crystal & space group & case & functional & remark & result \\
\hline
hexagonal ruthenium (Ru) & #194 & dilute solid solution of magnesium & ML-r²SCAN & - & heat of solution from its element 0.97 eV \\
Mo$_{3}$Si(100)/PbTi$_{3}$O$_{7}$(001) & - & - & ML-r2SCAN+rVV10 & this method failed a lab check & work of separation 2.14 J/m² \\
tetragonal lithium hexafluorosilicate (Li$_{2}$SiF$_{6}$) & #136 & (101) surface plane, from the bulk band edges & ML-HSE & - & ionization energy 10.55 eV \\
monoclinic Zr$_{32}$N$_{43}$ & #8 & - & ML-r²SCAN & - & bulk modulus 201 GPa \\
rhombohedral BaCu$_{2}$Ta & #166 & - & ML-r²SCAN & - & phonon-limited resistivity at 300 K 44.7 μΩ cm \\
trigonal LuIr$_{3}$Te$_{2}$ & #164 & - & ML-r²SCAN & - & formation energy -0.28 eV/atom \\
HfTi2AlB8 & P6/mmm & - & ML-r²SCAN & without LO-TO splitting & highest zone-center phonon frequency 877 cm-1 \\
Ni(111) on Bi2O3(010) (bismite structure) & - & - & ML-r2SCAN+rVV10 & this method failed a lab check & work of separation 1.04 J/m² \\
BiNb gate electrode on a-HfO$_{2}$ & - & - & ML-r²SCAN & a learned potential made the glass & unrelaxed work of separation 0.23 J/m² \\
monoclinic Mg(VO)$_{2}$(PO$_{4}$)$_{2}$ & #12 & - & ML-r2SCAN+U & - & bulk modulus 109 GPa \\
monoclinic AcWO$_{4}$Cl & #14 & neutral vacancy on the oxygen sublattice (V$_{\mathrm{O}}$), at the O-rich extreme & ML-r²SCAN & - & formation energy 5.48 eV \\
NbCr2 on InGaP2(110) & - & - & ML-r²SCAN & - & interface energy 0.37 J/m² \\
hexagonal Ba$_{2}$Al$_{4}$CrO$_{11}$ & #173 & - & ML-r²SCAN & - & mean lattice thermal conductivity with one isotope of each element at 300 K by the Boltzmann equation in r2SCAN 1.16 W/(m K) \\
TaFeSe$_{3}$ (2L) & - & - & ML-r2SCAN+rVV10 & this method failed a lab check & work of separation 0.315 J/m² \\
rhombohedral Bi$_{6}$MoO$_{12}$ & #148 & Bi_Mo + Mo_Bi antisite pair, charge: 0 & ML-r²SCAN & - & energy to exchange two nearby atoms 1.11 eV \\
triclinic Sr$_{3}$Li$_{8}$TiAs$_{3}$O$_{13}$ (023) & #2 & - & ML-r2SCAN+rVV10 & - & surface energy 0.66 J/m2 \\
rhombohedral CuPd$_{3}$Se$_{6}$ (10$\bar{1}$1) & #146 & - & ML-RPBE & - & adsorption energy of O by RPBE 1.89 eV \\
monoclinic Sn(BF$_{4}$)F$_{2}$ & #12 & - & ML-r2SCAN+rVV10 & - & estimated band gap 2.88 eV \\
tetragonal BaCoPdSb$_{2}$ & #129 & - & ML-r2SCAN+rVV10 & - & formation energy -0.63 eV/atom \\
SiC(110) [F$\bar{4}$3m]/La$_{3}$TaO$_{7}$(001) stack & - & - & ML-r2SCAN+rVV10 with HSE06 band edges & - & valence offset (film less substrate) 1.66 eV \\
monoclinic ZnNb$_{2}$O$_{3}$(AsO$_{4}$)$_{2}$ & #15 & - & ML-HSE & - & electronic permittivity 3.88 \\
orthorhombic NiAu$_{6}$Al$_{2}$ & #69 & - & ML-r²SCAN & - & plasma frequency 6.70 eV \\
Al$_{0.43}$Mg$_{0.28}$Si$_{0.14}$Hf$_{0.15}$O$_{x}$ glass & - & - & ML-r2SCAN+rVV10 & a learned potential made the glass & Young's modulus 130 GPa \\
hexagonal AuRh$_{12}$Mg & #174 & - & ML-r²SCAN & - & formation energy -0.02 eV/atom \\